BaMnUO6 [P312]
functional: ML-r2SCAN+U
elastic constant (C13): 61 GPa

Ag9Al2Ti [P4/mmm]
functional: ML-DFT-r2SCAN
elastic constant (C13): 97 GPa

B4LuRh4 [P4_2/nmc]
functional: ML-DFT-r2SCAN
elastic constant (C13): 159 GPa

KMoO8P2 [P2_1/c]
functional: ML-r2SCAN+U
elastic constant (C13): 23 GPa

P2Ru2S [P2_1]
functional: ML-r2SCAN+rVV10
elastic constant (C13): 112 GPa

BaBr5Gd [C2/c]
functional: ML-r2SCAN+rVV10
elastic constant (C13): 24 GPa

In4Mg2Nb [I4/mmm]
functional: ML-DFT-r2SCAN
elastic constant (C13): 41 GPa

Ir3La2Si [P6_3/mmc]
functional: ML-DFT-r2SCAN
elastic constant (C13): 110 GPa

ZrTa11Mn2Al5Pt4 [P4mm]
functional: ML-DFT-r2SCAN
elastic constant (C13): 151 GPa

BaTi2Ga5 [Immm]
functional: ML-DFT-r2SCAN
elastic constant (C13): 33 GPa

CuPtSe4 [P2/m]
functional: ML-DFT-r2SCAN
elastic constant (C13): 25 GPa

CoMnP2 [Pmc2_1]
functional: ML-DFT-r2SCAN
elastic constant (C13): 74 GPa

WNiP2 [Pnma]
functional: ML-DFT-r2SCAN
elastic constant (C13): 138 GPa

Ag3Au2Zn [Cmmm]
functional: ML-DFT-r2SCAN
elastic constant (C13): 112 GPa

CaMg8Pd4 [I4/mmm]
functional: ML-DFT-r2SCAN
elastic constant (C13): 40 GPa

Ge3La4Pd [Pmm2]
functional: ML-DFT-r2SCAN
elastic constant (C13): 42 GPa